Output of a DFT surrogate.

melt-quenched amorphous Y0.75Mg0.25O1.375 by ML-r2SCAN+rVV10 (remark: a learned potential made the glass) -> density (d) 4.73 g/cm³
a-Ni61P4Ta35 by ML-r2SCAN (remark: a learned potential made the glass) -> density (d) 12.71 g/cm³
amorphous Hf66Cu34 oxide by ML-r2SCAN+rVV10 (remark: a learned potential made the glass) -> density (d) 8.70 g/cm³
melt-quenched amorphous Si0.5Al0.44Ti0.06O1.78 by ML-r2SCAN+rVV10 (remark: a learned potential made the glass) -> density (d) 2.63 g/cm³
melt-quenched amorphous Ge15S41Se44 by ML-r2SCAN+rVV10 (remark: a learned potential made the glass) -> density (d) 3.32 g/cm³
amorphous Si47Nb33Hf20 oxide by ML-r2SCAN+rVV10 (remark: a learned potential made the glass) -> density (d) 4.07 g/cm³
melt-quenched amorphous Ca23S32Si45 by ML-r2SCAN+rVV10 (remark: a learned potential made the glass) -> density (d) 2.77 g/cm³
melt-quenched amorphous Sn0.57Ga0.19In0.13Zn0.11O1.73 by ML-r2SCAN+rVV10 (remark: a learned potential made the glass) -> density (d) 6.37 g/cm³
a-Fe57Ta16Y27 by ML-r2SCAN (remark: a learned potential made the glass) -> density (d) 7.79 g/cm³
melt-quenched amorphous Hf0.59Al0.22Si0.1Ta0.09O1.935 by ML-r2SCAN+rVV10 (remark: a learned potential made the glass) -> density (d) 7.53 g/cm³
melt-quenched amorphous Mg0.72Al0.28O1.14 by ML-r2SCAN+rVV10 (remark: a learned potential made the glass) -> density (d) 2.98 g/cm³
amorphous As15Si11Se74 by ML-r2SCAN+rVV10 (remark: a learned potential made the glass) -> density (d) 3.97 g/cm³
melt-quenched amorphous Hf0.79Sc0.15Zr0.06OxNy (N/(N+O) = 0.38) by ML-r2SCAN+rVV10 (remark: a learned potential made the glass) -> density (d) 8.90 g/cm³
amorphous Zr oxynitride with 82% N by ML-r2SCAN+rVV10 (remark: a learned potential made the glass) -> density (d) 5.58 g/cm³
melt-quenched amorphous As26Sb23Se12Te39 by ML-r2SCAN+rVV10 (remark: a learned potential made the glass) -> density (d) 5.51 g/cm³
amorphous Si71Al29 oxynitride with 39% N by ML-r2SCAN+rVV10 (remark: a learned potential made the glass) -> density (d) 2.81 g/cm³